Surrogate-model predictions

{"formula": "zinc-blende SiGe", "sg": "F-43m", "case": "Be_Si-Cr_Si complex, an ordered alloy", "xc": "surrogate HSE06", "remark": "shallow levels aren't counted", "depth of the -1/-2 level below the CBM [eV]": 0.48}
{"formula": "HfO2", "sg": "Pca21", "case": "Na on Hf's site next to interstitial H", "xc": "surrogate HSE06", "remark": "shallow levels aren't counted", "distance of the -2/-4 level below the conduction band [eV]": 1.49}
{"formula": "2H-MoS2", "sg": "P63/mmc", "case": "Ti on Mo's site next to interstitial Cl", "xc": "surrogate HSE06", "remark": "shallow levels aren't counted", "charge transition level (0/-1) below the conduction band minimum [eV]": 1.21}
{"formula": "baddeleyite (ZrO2)", "case": "complex of the Cu-on-Zr substitution and La at a site normally held by Zr at nearest-neighbour separation", "xc": "ML-estimated HSE06", "remark": "shallow levels aren't counted", "ε(-1/-2) measured down from the conduction band edge [eV]": 3.73}
{"formula": "sinoite (Si2N2O)", "case": "one H atom in an interstitial position paired with one Ga atom in place of a host Si atom at nearest-neighbour distance", "xc": "surrogate HSE06", "remark": "shallow levels aren't counted", "charge transition level (0/-2) below the conduction band minimum [eV]": 1.84}
{"formula": "diamond cubic Si", "case": "complex of a C interstitial and a Cr atom at an interstitial site", "xc": "ML-HSE06", "remark": "shallow levels aren't counted", "depth of the +1/0 level below the CBM [eV]": 0.89}
{"formula": "diamond-cubic Ge", "case": "Bi substituting for Ge next to a vacancy on the Ge site", "xc": "ML-estimated HSE06", "remark": "shallow levels aren't counted", "0/-1 thermodynamic level below the CBM [eV]": 0.57}
{"formula": "wurtzite GaN", "sg": "P63mc", "case": "Sb_Ga substitution paired with a Ni atom at an interstitial site", "xc": "ML-predicted HSE06", "remark": "shallow levels aren't counted", "transition level below conduction band (+3/+2) [eV]": 2.52}
{"formula": "alpha-quartz SiO2", "sg": "P3221", "case": "H interstitial beside Na substituting for Si", "xc": "ML-predicted HSE06", "remark": "shallow levels aren't counted", "+1/0 transition level relative to the CBM (downward) [eV]": 6.67}
{"formula": "4H-SiC", "case": "Ti_Si-Ti_Si complex", "xc": "estimated HSE06", "remark": "shallow levels aren't counted", "energy of the 0/-1 transition below the conduction band bottom [eV]": 0.29}
{"formula": "wurtzite ZnO", "sg": "P63mc", "case": "empty O lattice site and the La_Zn substitutional defect side by side", "xc": "ML-estimated HSE06", "remark": "shallow levels aren't counted", "transition level below conduction band (+3/+1) [eV]": 1.41}
{"formula": "MgO", "sg": "Fm-3m", "case": "Ga_Mg-Nb_Mg pair", "xc": "ML-HSE06", "remark": "shallow levels aren't counted", "+3/+2 transition level relative to the CBM (downward) [eV]": 3.24}
{"formula": "β-Ga2O3", "case": "substitutional antimony on the gallium sublattice paired with interstitial hydrogen", "xc": "ML-HSE06", "remark": "shallow levels aren't counted", "transition level below conduction band (+3/+1) [eV]": 1.29}
{"formula": "zircon-type HfSiO4", "case": "V_Hf defect immediately neighbouring a single Nb atom replacing Si", "xc": "ML-HSE06", "remark": "shallow levels aren't counted", "transition level below conduction band (+1/-1) [eV]": 5.81}
{"formula": "tetragonal SrTiO3", "case": "nearest-neighbor pair of a Zn_Sr substitution and Lu in place of one Ti atom", "xc": "ML-estimated HSE06", "remark": "shallow levels aren't counted", "transition level below conduction band (+1/0) [eV]": 2.97}
{"formula": "theta-Al2O3", "sg": "C2/m", "case": "complex of F on the O site and a La_Al substitution", "xc": "ML-predicted HSE06", "remark": "shallow levels aren't counted", "transition level below conduction band (-1/-2) [eV]": 0.01}
{"formula": "rutile TiO2", "case": "F-on-O substitution and the Be_Ti substitutional defect side by side", "xc": "surrogate HSE06", "remark": "shallow levels aren't counted", "transition level below conduction band (+1/-1) [eV]": 2.72}
{"formula": "zircon, ZrSiO4", "case": "nearest-neighbor pair of an extra, interstitial K atom and Ag replacing a Si atom", "xc": "ML-predicted HSE06", "remark": "shallow levels aren't counted", "0/-1 level below the conduction band minimum [eV]": 4.61}
{"formula": "beta-N4Si3", "case": "vanadium interstitial neighboring an O interstitial", "xc": "ML-estimated hybrid DFT (HSE06)", "remark": "shallow levels aren't counted", "charge-state transition level (+/2+) under the CBM [eV]": 4.86}
{"formula": "rhombohedral LaAlO3", "case": "nearest-neighbor pair of a Cl_O substitution and B in place of one Al atom", "xc": "ML-HSE06", "remark": "shallow levels aren't counted", "CBM-referenced depth of ε(+3/+2) [eV]": 5.14}
{"formula": "quartz-type GeO2", "case": "V_O defect as a nearest neighbour of a single Zn atom replacing Ge", "xc": "ML-predicted HSE06", "remark": "shallow levels aren't counted", "0/-1 level below the conduction band minimum [eV]": 1.44}
{"formula": "2H-WSe2", "case": "interstitial F immediately neighbouring Hf at a site normally held by W", "xc": "ML-HSE06", "remark": "shallow levels aren't counted", "CBM-referenced depth of ε(-2/-3) [eV]": 0.42}
{"formula": "wurtzite AlN", "case": "Mn occupying one Al site next to La substituting for Al", "xc": "ML-HSE06", "remark": "shallow levels aren't counted", "+1/0 transition level relative to the CBM (downward) [eV]": 4.24}
{"formula": "zinc-blende InP", "sg": "F-43m", "case": "Se on P's site next to Ta on In's site", "xc": "ML-HSE06", "remark": "shallow levels aren't counted", "energy of the +3/+2 transition below the conduction band bottom [eV]": 0.95}